At the ML-r²SCAN level, hexagonal Ba3Ga2Al3 (space group No. 194) shows an imaginary dielectric function ε_2 (interband only) at 0.5 eV of 30.6.
At the ML-r²SCAN level, YPtCuSi2 (space group Fmm2) shows an imaginary dielectric function ε_2 (interband only) at 0.5 eV of 30.7.
According to ML-r²SCAN, ScRh3Pt (space group C2/m) has an imaginary dielectric function ε_2 (interband only) at 0.5 eV of 134.
At the ML-r²SCAN level, rhombohedral Rh4Pd15In (space group No. 160) shows an imaginary dielectric function ε_2 (interband only) at 0.5 eV of 147.
According to ML-r²SCAN, cubic ZrCr4Cu (space group No. 216) has an imaginary dielectric function ε_2 (interband only) at 0.5 eV of 70.
At the ML-r²SCAN level, orthorhombic Zn5Ni6Ga (space group No. 71) shows an imaginary dielectric function ε_2 (interband only) at 0.5 eV of 26.9.
According to ML-r²SCAN, tetragonal CaRh2P2 (space group No. 139) has an imaginary dielectric function ε_2 (interband only) at 0.5 eV of 39.0.
According to ML-r²SCAN, Y6Si (space group R-3m) has an imaginary dielectric function ε_2 (interband only) at 0.5 eV of 47.
At the ML-r²SCAN level, monoclinic Ba2Mg5Sc2Co2Ge6 (space group No. 5) shows an imaginary dielectric function ε_2 (interband only) at 0.5 eV of 19.7.
According to ML-r²SCAN, monoclinic Ni3Sn5 (space group No. 15) has an imaginary dielectric function ε_2 (interband only) at 0.5 eV of 84.
At the ML-r²SCAN level, monoclinic Ca2Yb2Ti5Al5Ga8 (space group No. 6) shows an imaginary dielectric function ε_2 (interband only) at 0.5 eV of 49.
At the ML-r²SCAN level, tetragonal YAu2AlGa (space group No. 119) shows an imaginary dielectric function ε_2 (interband only) at 0.5 eV of 44.2.
At the ML-r²SCAN level, hexagonal Li2PdSi (space group No. 194) shows an imaginary dielectric function ε_2 (interband only) at 0.5 eV of 13.9.
According to ML-r²SCAN, Pt2Ge3 (space group R-3c) has an imaginary dielectric function ε_2 (interband only) at 0.5 eV of 58.
According to ML-r²SCAN, orthorhombic Hf2ZnSn3 (space group No. 38) has an imaginary dielectric function ε_2 (interband only) at 0.5 eV of 48.
At the ML-r²SCAN level, LaNi3As2 (space group C2/m) shows an imaginary dielectric function ε_2 (interband only) at 0.5 eV of 71.